Calculated results with some random noise added

baddeleyite-type HfO2, N–In complex (N_O–In_Hf) by approximate HSE06 => transition level above valence band (+3/+1) 1.33 eV